Machine-learning estimates, not calculations

A nearest-neighbor pair of a F_O substitution and a carbon atom occupying a hafnium site in monoclinic HfO2 [P21/c] was studied in estimated HSE06, where its binding energy (positive if they attract) (C_Hf(0) + F_O(+1) → C_Hf–F_O(+1)) equals 0.77 eV.
Within ML-estimated HSE06, gallium on the sulfur site next to an O_S substitution in 2H-MoS2 [P63/mmc] is found to have a binding energy (positive if they attract) (Ga_S(+1) + O_S(0) → Ga_S–O_S(+1)) of 0.28 eV.
Na substituting Ta and migrating via a Ta vacancy in TaN [P-6m2] (WC-type) was studied in ML-r2SCAN, where its kinetic barrier to long-range diffusion equals 3.54 eV.
The nearest-neighbour pair of the Al_Y substitutional defect and one Sn atom in place of a host Y atom in bixbyite Y2O3 was studied in ML-HSE06 (remark: shallow levels aren't counted), where its thermodynamic charge transition level (+2/+1) from the valence band equals 0.76 eV.
Li on In's site next to a vacancy of O in bixbyite In2O3 was studied in ML-HSE06 (remark: shallow levels aren't counted), where its ε(+1/0) above the valence band maximum equals 0.68 eV.
Interstitially diffusing He, q = 0 in Ga2O3 [C2/m] (β-phase) was studied in estimated r2SCAN, where its migration barrier equals 0.56 eV.
Within ML-r2SCAN, interstitial Zn atoms carrying total charge +2 in ZrO2 [P42/nmc] (tetragonal) is found to have an activation energy for migration of 1.68 eV.
Si substituting for Ge beside a Cd_Ge substitution in diamond-cubic Ge [Fd-3m] was studied in ML-estimated HSE06, where its pair binding energy at total charge -2 equals -0.01 eV.
N on the O sublattice as a nearest neighbour of the Al-on-Si substitution in α-quartz SiO2 was studied in ML-HSE06 (remark: shallow levels aren't counted), where its transition level above valence band (+2/+1) equals 0.9 eV.
Mobile interstitial C [+4] in litharge-type SnO was studied in estimated r2SCAN, where its rate-limiting migration barrier equals 1.1 eV.
C-site Cl with an adjacent C vacancy [-1] in SiC [P63mc] (4H) was studied in surrogate r2SCAN, where its diffusion barrier equals 3.97 eV.
Diffusing N interstitials with charge +3 in cuprite Cu2O was studied in surrogate r2SCAN, where its migration enthalpy equals 0.97 eV.
Within ML-predicted HSE06, a K interstitial defect next to substitutional vanadium in cubic diamond (C) (remark: shallow levels aren't counted) is found to have a (2+/+) double donor level above the valence band of 1.25 eV.
Within ML-HSE06, a C_i interstitial next to interstitial O in α-Al2O3 [R-3c] (remark: shallow levels aren't counted) is found to have a thermodynamic -1/-2 level above the valence band of 4.92 eV.
One Cr atom in an interstitial position and the W_Zr substitutional defect side by side in HfZrO4 [Pc] (an ordered alloy) was studied in surrogate HSE06 (remark: shallow levels aren't counted), where its ε(+5/+4) − E_V equals 1.64 eV.
Within estimated DFT-r2SCAN, vanadium hopping between interstitial positions in ZnTe (1+ charge state) is found to have a migration barrier of 0.86 eV.
Ga interstitial with charge +3 in Si2N2O (orthorhombic) was studied in ML-HSE06, where its activation energy for migration equals 0.72 eV.
Sc on La's site next to interstitial C in hexagonal La2O3 was studied in ML-predicted HSE06, where its binding energy of the complex formed via Sc_La(0) + C_i(+4) → Sc_La–C_i(+4) equals 1.1 eV.
Within ML-estimated HSE06, an extra Cu atom between lattice sites paired with one Se atom in place of a host Si atom at nearest-neighbour distance in diamond cubic Si is found to have a binding energy of the pair in charge state 0 of 0.78 eV.
One Hf atom in place of a host Ga atom adjacent to the P monovacancy in cubic GaP was studied in estimated HSE06, where its neutral-state association energy equals 2.23 eV.
The -1 state of the Sb interstitial in GeO2 (α-quartz) was studied in estimated r2SCAN, where its kinetic barrier to long-range diffusion equals 0.92 eV.
Within ML-HSE06, the C_O-Na_Sn complex in rutile SnO2 [P42/mnm] is found to have an energy released by the reaction C_O(+4) + Na_Sn(-1) → C_O–Na_Sn(+3) of 6.57 eV.
Within estimated r²SCAN, migration of the vanadium interstitial in rhombohedral yttrium oxyfluoride (charge state +5) is found to have a migration barrier of 2.28 eV.
Sc occupying one Zn site with substitutional C on the O site as its nearest neighbour in wurtzite ZnO [P63mc] was studied in ML-HSE06, where its binding energy (positive if they attract) (C_O(0) + Sc_Zn(+1) → C_O–Sc_Zn(+1)) equals -0.05 eV.